{"compound": "Y3Zr8ScMn4Al12Cu8", "space_group": "P21/m", "method": "ML-r²SCAN", "elastic stiffness C13 [GPa]": 62}
{"compound": "Rb3LiPbO4", "space_group": "P-1", "system": "at a temperature of 300 K", "method": "ML-r²SCAN", "thermal diffusivity due to phonons [mm²/s]": 0.47}
{"compound": "ScInOSe2", "space_group": "Aem2", "method": "ML-r2SCAN + SOC", "spin splitting ΔCB [meV]": 0.2}
{"compound": "LiGa(110) (Fd-3m) on InP(100) (F-43m)", "method": "ML-r2SCAN+rVV10", "minimum distance across the interface d_min [Å]": 2.36}
{"compound": "C6H8Br2B4S2", "space_group": "P21/c", "method": "ML-HSE", "estimated band gap in the presence of spin-orbit coupling [eV]": 4.25}
{"compound": "SrMg4VIr", "space_group": "I4/mcm", "method": "ML-r²SCAN", "reflectance at a wavelength of 633 nm [%]": 51.3}
{"compound": "NbMn2Co4Sn4", "space_group": "P4/mmm", "method": "ML-r²SCAN", "energy of the lowest non-ferromagnetic order relative to the ferromagnetic state [meV per magnetic atom]": -9}
{"compound": "RbTl3Fe24As12Se4", "space_group": "P4mm", "method": "ML-r²SCAN", "total DOS at the Fermi energy [per eV per atom]": 0.377}
{"compound": "BaSmP2Se6", "space_group": "P21", "method": "ML-r2SCAN shifted to the HSE06 gap", "direct optical absorption onset E_onset at 10 μm⁻¹ [eV]": 2.95}
{"compound": "Ti3SbIrAu", "space_group": "Cmmm", "method": "ML-r²SCAN", "lightness (L*)": 77.3}
{"compound": "AgGa3P2S2", "space_group": "P-4m2", "method": "ML-r²SCAN", "B/G": 2.33}
{"compound": "Y2ZnPtS6", "space_group": "P-1", "method": "ML-r2SCAN + SOC", "CB spin-splitting coefficient α [eV Å]": 0.0000}
{"compound": "NdCd(110) (Pm-3m) on MgO(100) (Fm-3m)", "method": "ML-r2SCAN+rVV10", "interfacial dipole [eV]": 1.55}
{"compound": "Ti8Nb12Ga9W2", "space_group": "P4/mmm", "method": "ML-r²SCAN", "unscreened Drude plasma frequency ħω_p [eV]": 2.86}
{"compound": "BaSrHf2Zn2Se4", "space_group": "P1", "method": "ML-r²SCAN", "interband part of Im ε(ω) at a photon energy of 1 eV": 9.6}
{"compound": "BaSrGa2Cu2P4", "space_group": "I-4", "method": "ML-HSE", "estimated smallest direct gap [eV]": 1.00}